Neither calculated nor measured, every value below is a machine-learned model's estimate of what the named method would find. Some random noise has been added.

Estimated r2SCAN+rVV10 predicts the work of separation after relaxation for the Pt(111)/La-ended La2SiO5(010) (X1 oxyorthosilicate structure) interface with 1/2 ML of Ti (remark: this method failed a lab check: a work of adhesion's change between two substrates) to be about 1.5 J/m².
For a layer of Ag(001) on a substrate of C40-type TaSi2(0001) with 3.0e14 atoms/cm² of Cl sandwiched between them (remark: this method has passed no lab check, and failed one on pairs that react), we find the estimated r2SCAN+rVV10 separation energy per unit area (after relaxation, impurity kept on the side that minimizes the energy) to be 0.9 J/m².
For the work of adhesion (energy per area to part the interface into relaxed surfaces, leaving the impurity where the energy is lower) for the Ti(0001)/YF3(001) (β-YF3 structure) interface after the addition of H impurities at 1.0e15 cm⁻² (remark: not checked against measurements), the estimated r2SCAN value is 1.2 J/m².
The estimated r2SCAN+rVV10 functional places the impurity-modified work of separation for Sn(100) on YF3(010) (β-YF3 structure) with 12.7 atoms of B per square nanometre where the two meet (remark: this method failed a lab check: a work of adhesion's change between two substrates) at about 0.2 J/m2.
We consider TaN(001) (rock salt structure) covered first with C at an areal density of 9.4 nm^-2 and then with Sn(100) (remark: this method has passed no lab check, and failed one on pairs that react), for which the estimated r2SCAN+rVV10 work of separation (relaxed separated slabs minus the joined interface, per unit area, with the impurity on its preferred side) is about 1.1 J/m2.
As for Ir(001) deposited over N at an areal density of 6.1 nm^-2 on β-gallia-type Al2O3(100) (remark: not checked against measurements), the relaxed work of separation (impurity left on the energetically preferred surface) with estimated r2SCAN comes out at 0.15 J/m².
The entry for TaN-ended ε-Fe2N-type Ta2N(11-21) coated with TiAl(101), with 8.8e14 Al atoms per square centimetre at the boundary (remark: this method has passed no lab check, and failed one on pairs that react) records the estimated r2SCAN+rVV10 relaxed work of separation as 3.1 J/m2.
For the relaxed work of adhesion of the Rh(111)-on-In2O3(0001) (corundum structure) interface carrying 8.9e14 atoms/cm² of F (remark: this method failed a lab check: a work of adhesion's change between two substrates), estimated r2SCAN+rVV10 yields 1.4 J/m2.
Estimated r2SCAN predicts the relaxed interfacial work of separation for the Cu(001)/wurtzite-type ZnO(10-10) interface after the addition of B at 5.0 atoms per nm² (remark: not checked against measurements) to be 2.11 J/m2.
Note on the Rh(111)/TiSi(110) (FeB structure) junction incorporating 1.3e15 atoms/cm² of Cr (remark: this method has passed no lab check, and failed one on pairs that react): film-substrate work of separation (including relaxation, with the impurity remaining on the surface where it is more stable) with estimated r2SCAN+rVV10 is 4.95 J/m².
Method: estimated r2SCAN+rVV10; property: impurity-modified work of separation; structure: a film of Os(0001) on CaF2(111) (fluorite structure) with an amount of B equivalent to 1/2 ML at the interface (remark: this method failed a lab check: a work of adhesion's change between two substrates); value: 0.6 J/m².
In estimated r2SCAN, the work of separation associated with the Mo(110)/B-type pentoxide-type Nb2O5(111) stack with 5.0 atoms of O per square nanometre between the layers (remark: not checked against measurements) is about 0.6 J/m2.
Modelling the NiAl(110)/bixbyite-type Sc2O3(110) interface after the addition of 13.2 atoms of Mn per square nanometre (remark: this method failed a lab check: a work of adhesion's change between two substrates) with estimated r2SCAN+rVV10, one finds that the relaxed work of separation (impurity left on the energetically preferred surface) is about 2.16 J/m2.
Question: For ruthenium diboride-type OsB2(210) coated with Ir(111), with an amount of S equivalent to 2/3 ML at the boundary (remark: this method has passed no lab check, and failed one on pairs that react), what is the work of separation (relaxed separated slabs minus the joined interface, per unit area, with the impurity on its preferred side) in estimated r2SCAN+rVV10? Answer: about 2.0 J/m².
The short answer is that the estimated r2SCAN relaxed work of separation for Pt(001) deposited over a sheet density of 1.2e15 H atoms per cm² on baddeleyite-type HfO2(-111) (remark: not checked against measurements) is about 0.2 J/m².
System: Au(001) in contact with CuAl2-type W2B(101) across an interface containing B at an areal density of 10.5 nm^-2 (remark: this method has passed no lab check, and failed one on pairs that react); functional: estimated r2SCAN+rVV10; relaxed work of adhesion: 2.6 J/m².
As for an interface holding 9.0e14 atoms/cm² of B between Ir(111) and fluorite-type CeO2(111) (remark: not checked against measurements), the relaxed work of separation with estimated r2SCAN comes out at 3.0 J/m².
Modelling W(110)/Co-ended CoSi(111) (FeSi structure) with B at an areal density of 13.1 nm^-2 between film and substrate (remark: this method has passed no lab check, and failed one on pairs that react) with estimated r2SCAN+rVV10, one finds that the relaxed work of separation (cost per unit area of detaching the film, with the impurity on the more favourable face) is 3.72 J/m2.
